Machine-learning estimates, not calculations

orthorhombic Ag3Sn(100)/cubic antiperovskite Ca3PN(110) junction by ML-estimated r²SCAN+rVV10 (remark: this method failed a lab check: work of separation) -> work of separation 1.1 J m-2
Fm-3m TaC(100) on Fddd TiGe2(111) by ML-estimated r²SCAN+rVV10 -> work of separation 1.4 J m-2
hexagonal Ti5Si3(10-10)/fcc Th(100) junction by ML-estimated r²SCAN+rVV10 -> work of separation 2.8 J m-2
Pn-3m SiC2N4(111) on Immm RbO(011) by ML-estimated r²SCAN+rVV10 -> work of separation 0.9 J m-2
CsCl-type SmRh(110)/tetragonal Cs2HgO2(001) junction by ML-estimated r²SCAN+rVV10 (remark: this method failed a lab check: work of separation) -> work of separation 1 J m-2
orthorhombic CaZrO3(001)/cubic GaAs(110) junction by ML-estimated r²SCAN+rVV10 -> work of separation 1.2 J m-2
hexagonal Pm(0001)/tetragonal Cs2HgO2(001) junction by ML-estimated r²SCAN+rVV10 (remark: this method failed a lab check: work of separation) -> work of separation 1.2 J m-2
rhombohedral CuRhO2(10-14)/orthorhombic PbCl2(100) junction by ML-estimated r²SCAN+rVV10 -> work of separation 0.8 J m-2
cubic LaRh2(111)/cubic LaZn(111) junction by ML-estimated r²SCAN+rVV10 -> work of separation 3 J m-2
cubic SnF3(110)/hexagonal WSe2(0001) junction by ML-estimated r²SCAN+rVV10 -> work of separation 0.2 J m-2
F-43m BP(100) on F-43m ThNiSn(100) by ML-estimated r²SCAN+rVV10 -> work of separation 2.8 J m-2
orthorhombic Ru4Si3(001)/α-Li3N(10-10) junction by ML-estimated r²SCAN+rVV10 (remark: this method failed a lab check: work of separation) -> work of separation 1.7 J m-2
cubic NiAl(111)/cubic ThN(100) junction by ML-estimated r²SCAN+rVV10 -> work of separation 3 J m-2
Fm-3m Pt(100) on I41md TaP(001) by ML-estimated r²SCAN+rVV10 -> work of separation 6.1 J m-2
tetragonal CuAu(101)/cubic TaN(100) junction by ML-estimated r²SCAN+rVV10 -> work of separation 2.2 J m-2
monoclinic MoO2(010)/tetragonal Ba2ZnN2(001) junction by ML-estimated r²SCAN+rVV10 (remark: this method failed a lab check: work of separation) -> work of separation 1.5 J m-2
tetragonal Nb3B2(100)/Mn5Si3-type Y5Si3(10-10) junction by ML-estimated r²SCAN+rVV10 -> work of separation 3.3 J m-2
α-Pt2Si(100)/tetragonal SnO2(100) junction by ML-estimated r²SCAN+rVV10 (remark: this method failed a lab check: work of separation) -> work of separation 1.4 J m-2
P63/mmc Ti2InN(0001) on P-6m2 TaN(10-11) by ML-estimated r²SCAN+rVV10 -> work of separation 4.5 J m-2
Fm-3m NaCl(100) on P43212 ZnP2(001) by ML-estimated r²SCAN+rVV10 -> work of separation 0.3 J m-2
Co(0001)/YAlO3(100) stack by ML-estimated r²SCAN+rVV10 (remark: this method failed a lab check: a work of adhesion's change between two substrates) -> work of separation 1.4 J m-2
hexagonal Ni3N(0001)/orthorhombic CoB(001) junction by ML-estimated r²SCAN+rVV10 -> work of separation 4.6 J m-2
bcc K(100)/orthorhombic CaAg(001) junction by ML-estimated r²SCAN+rVV10 -> work of separation 0.6 J m-2
tetragonal MnO2(100)/cubic BeSe(110) junction by ML-estimated r²SCAN+rVV10 -> work of separation 1 J m-2
P63/mmc Ti2GaN(0001) on P21/m ZrTe3(10-1) by ML-estimated r²SCAN+rVV10 -> work of separation 3 J m-2
cubic ScAl3(110)/fcc Pt(110) junction by ML-estimated r²SCAN+rVV10 -> work of separation 6.5 J m-2
rhombohedral TlBiS2(0001)/trigonal Pd3P2S8(0001) junction by ML-estimated r²SCAN+rVV10 -> work of separation 0.3 J m-2
cubic AlAs(110)/rhombohedral RbHoSe2(0001) junction by ML-estimated r²SCAN+rVV10 -> work of separation 0.2 J m-2
L12 ThRh3(110)/hexagonal Zr(0001) junction by ML-estimated r²SCAN+rVV10 -> work of separation 5.6 J m-2
P-3m1 PtSe2(0001) on Pa-3 SrN2O6(111) by ML-estimated r²SCAN+rVV10 (remark: this method failed a lab check: work of separation) -> work of separation 0.2 J m-2
pyrite-type RuTe2(100)/tetragonal CdZnTe2(001) [zincblende (100)] junction by ML-estimated r²SCAN+rVV10 -> work of separation 0.7 J m-2
tetragonal W2B(101)/tetragonal Pd4Se(110) junction by ML-estimated r²SCAN+rVV10 -> work of separation 5.1 J m-2